Surrogate-model predictions

| compound | method | remark | ideal work of separation (W_sep) [J/m2] |
|---|---|---|---|
| Fm-3m ScSe(100) on Fm-3m Ir2P(111) | ML-predicted r²SCAN+rVV10 | - | 2.45 |
| bcc vanadium(111) grown on rhombohedral Bi4Se3(0001) | ML-predicted r²SCAN+rVV10 | - | 2.9 |
| tetragonal Mn2Au(110) grown on tetragonal Hf2Ge(112) | ML-predicted r²SCAN+rVV10 | - | 2.93 |
| fcc aluminum(100) grown on C15 NdMg2(100) | ML-predicted r²SCAN+rVV10 | - | 2.07 |
| rock-salt indium monotelluride (100) grown on cubic cobalt monosilicide (111) | ML-predicted r²SCAN+rVV10 | - | 1.88 |
| anti-PbCl2-type cesium sulfide (001) grown on cubic indium phosphide (100) | ML-predicted r²SCAN+rVV10 | - | 0.65 |
| tetragonal niobium phosphide (101) grown on delafossite PtCoO2(11-20) | ML-predicted r²SCAN+rVV10 | - | 2.79 |
| chalcopyrite-type CuPN2(110) grown on orthorhombic Sr2SnS4(010) | ML-predicted r²SCAN+rVV10 | - | 0.72 |
| tetragonal lanthanum oxychloride (001) grown on monoclinic V2Se9(110) | ML-predicted r²SCAN+rVV10 | - | 0.21 |
| cubic lanthanum monotelluride (100) grown on fcc palladium(111) | ML-predicted r²SCAN+rVV10 | - | 2.99 |
| hexagonal ZrNi3(10-10) grown on orthorhombic yttrium monosilicide (001) | ML-predicted r²SCAN+rVV10 | - | 3.27 |
| orthorhombic Ir3Si4(100) grown on orthorhombic lead(II) oxide (100) | ML-predicted r²SCAN+rVV10 | this method failed a lab check: work of separation | 0.6 |